Wherever a method is named below, the value is a machine-learned estimate of what it would give, not a calculation or measurement. Some random noise has been added.

The relaxed film-substrate work of separation that estimated r2SCAN assigns to Pb(001) in contact with RhSi(110) (FeSi structure) across an interface containing 0.94 ML of H (remark: not checked against measurements) is 0.4 J/m².
Estimated r2SCAN+rVV10 puts the relaxed work of separation (impurity left on the energetically preferred surface) for the Ce(111)/Sr-ended orthorhombic perovskite-type SrHfO3(101) stack with Mg at a coverage of 0.33 ML between the layers (remark: this method failed a lab check: a work of adhesion's change between two substrates) at about 1.54 J/m2.
Based on estimated r2SCAN+rVV10, the interfacial work of separation for Cr(110) on TiN(110) (rock salt structure) with 1.1e15 Zr atoms per square centimetre trapped beneath the film (remark: this method has passed no lab check, and failed one on pairs that react) is estimated at about 3.3 J/m².
Result for the Na(110)-on-OsB2(110) (ruthenium diboride structure) interface carrying O at a coverage of 1.11 ML (remark: not checked against measurements), estimated r2SCAN level, relaxed work of separation: 2.2 J/m2.
